Surrogate-model predictions

At the surrogate r2SCAN+rVV10 level, P63/mmc Ru2B3(10-12) on P4/mmm MnPt(001) shows a work of separation (WoS) of 4.57 J m⁻².

At the surrogate r2SCAN+rVV10 level, the cubic Pd16S7(110)/cubic Ti2C(110) interface shows a work of separation (WoS) of 4.95 J m⁻².

According to surrogate r2SCAN+rVV10, the hexagonal YB2(10-11)/cubic SrO(100) interface (remark: this method failed a lab check: work of separation) has a work of separation (WoS) of 0.83 J m⁻².

At the surrogate r2SCAN+rVV10 level, the hexagonal Tm(0001)/rhombohedral RbTbSe2(10-14) interface (remark: this method failed a lab check: work of separation) shows a work of separation (WoS) of 1.33 J m⁻².

According to surrogate r2SCAN+rVV10, Cmcm CaAg(010) on Fm-3m Ir(110) has a work of separation (WoS) of 3 J m⁻².

At the surrogate r2SCAN+rVV10 level, the tetragonal Zr5Te4(100)/cubic HfMo2(110) interface shows a work of separation (WoS) of 2.11 J m⁻².

According to surrogate r2SCAN+rVV10, I4/mcm V5Si3(100) on I4/mcm Co2B(101) has a work of separation (WoS) of 4.89 J m⁻².

According to surrogate r2SCAN+rVV10, the tetragonal TaAs(103)/orthorhombic Ca2Sn(001) interface (remark: this method failed a lab check: work of separation) has a work of separation (WoS) of 1.63 J m⁻².